- Fe3Ge (I4/mmm, #139), Ge vacancy hopping, path: the easiest: ML-r2SCAN on a learned potential's paths migration barrier 1.07 eV
- F4Gd4Mg3S8Sr (P3, #143): ML-r²SCAN electron effective mass 5.2 m_e
- interface between RuAl (110) and orthorhombic perovskite-structured NaTaO3 (120): ML-r2SCAN+rVV10 (remark: this method failed a lab check) work of separation 1.06 J/m²
- Al3VIn21Cu2Bi25 (P31m): ML-r²SCAN mean linear thermal expansion at 300 K 10.1 ppm/K
- AgAl2ITe3 (Cm, #8): ML-r2SCAN+rVV10 hole mass 0.64 m_e
- MgCl2 (0001)/Bi4Si3O12 (100) heterointerface: ML-r2SCAN+rVV10 with HSE06 band edges valence offset (film less substrate) -1.20 eV
- BaSrZr2O6 (P4/mmm), (110) surface: an ML model of the study of adsorption in HSE06+D4 (starting from r2SCAN's structures) adsorption energy of H by HSE06+D4 0.65 eV
- MoNb2O6(110) surface (P42nm, #102), from the bulk band edges: ML-HSE ionization potential 5.14 eV
- Ir2MnTi4 (Immm, #71): ML-HSE estimated band gap 0.00 eV
- O3Y2Zr(10-1) surface (C2/m, #12): ML-r²SCAN work function 2.54 eV
- InAsTe glass (atomic ratio In:As:Te = 6:52:42): ML-r2SCAN with HSE06's shift (remark: a learned potential made the glass; this method failed a lab check) estimated Tauc gap 0.68 eV
- SiO2 (P3221), Al on Si's site: ML-PBE0 (remark: further charges may be stable) transition level above valence band (0/-1) 2.08 eV